MgZn₃BeSe₅(11-20) surface [No. 156] by an ML model of the study of adsorption in HSE06+D4 (starting from r2SCAN's structures) => adsorption energy of CO by HSE06+D4 -0.6 eV
Te₃Bi(100) surface [No. 51] by ML-RPBE => adsorption energy of S by RPBE 0.5 eV
Pt₁₄PS₁₃(0001) surface [No. 146] by an ML model of the study of adsorption in HSE06+D4 (starting from r2SCAN's structures) => adsorption energy of H by HSE06+D4 -0.7 eV
MgPt₃Ga₃(01-12) surface [No. 148] by an ML model of the study of adsorption in HSE06+D4 (starting from r2SCAN's structures) => adsorption energy of H by HSE06+D4 -0.5 eV